Approximate values: calculated results with some random noise added.

The per-defect segregation energy that approximate LDA (VASP, on a learned potential's structure, grain ang: 14, mesh ang: 30, relaxed ang: 9) assigns to a Σ3(111) grain boundary in Mo with C in hole 1, in a 2-fold cell is about -2.41 eV.
Going by approximate r²SCAN (VASP, on a learned potential's structure, cutoff ev: 450, mesh ang: 32), the per-defect segregation energy for the Cu Σ5(210) grain boundary with S at both interstitial site 1 and the loose substitutional site should be about -1.5 eV.
Here the per-defect segregation energy for the Ru (20-21) GB with S_i (site 1) + N_Ru (loose site) is given by approximate DFT (r2SCAN) as about -0.7 eV.
Evaluating the per-defect segregation energy for the Ru (20-21) GB with S_i (site 1) + N_Ru (loose site) with approximate r²SCAN (Ansatz, on a learned potential's structure, mesh ang: 32) gives -0.77 eV.
With exchange and correlation described by approximate r²SCAN (Ansatz, relaxing), the per-defect segregation energy for the tungsten Σ5(310) boundary with an interstitial oxygen impurity at site #1 is -3.2 eV.
[approximate LDA (VASP, mesh ang: 32)] The per-defect segregation energy for the N-doped Co Σ19(331) grain boundary (interstitial site 1) is -0.04 eV.
Based on approximate HSE06 (VASP, on a learned potential's structure, coarse mesh), the per-defect segregation energy for a Σ3 twist (110) grain boundary in Cu, second form, with S in hole 3 and its tight atom taken out is estimated at -1.00 eV.
For the per-defect segregation energy of a Σ7 twist (0001) grain boundary in Ru with its roomy atom taken out and its tight atom taken out, approximate r²SCAN (Ansatz, relaxing) yields about -1.3 eV.
The per-defect segregation energy that approximate r²SCAN (VASP, on a learned potential's structure, coarse mesh) assigns to a Σ11(113) Rh grain boundary with Si segregated to interstitial site 1 is about -0.16 eV.
Note on the Ru (10-15) grain boundary with C at interstitial site 1: per-defect segregation energy with approximate DFT (r2SCAN) is -1.38 eV.
Going by approximate r²SCAN (Ansatz, on a learned potential's structure, mesh ang: 24), the per-defect segregation energy for a Σ9(114) W grain boundary with the atom at the expanded site removed should be -3.05 eV.
Density functional theory with approximate r²SCAN (Ansatz, on a learned potential's structure, coarse mesh) puts the per-defect segregation energy for a Σ3 twist (110) grain boundary in Mo with O in hole 1 at -1.14 eV.
Note on the Co Σ27(115) GB with O segregated to interstitial position 1: per-defect segregation energy with approximate r²SCAN (Ansatz, mesh ang: 32) is about -1.33 eV.
The entry for a Σ13(510) grain boundary in Cu with C in hole 2 records the approximate r²SCAN (VASP, on a learned potential's structure, mesh ang: 45) per-defect segregation energy as about -1.11 eV.
With the approximate r²SCAN (VASP, on a learned potential's structure, cutoff ev: 450, mesh ang: 32, semicore: True) functional, the per-defect segregation energy for the Ru (10-11) GB with interstitial O (site 1, 2× supercell) works out to about -0.8 eV.
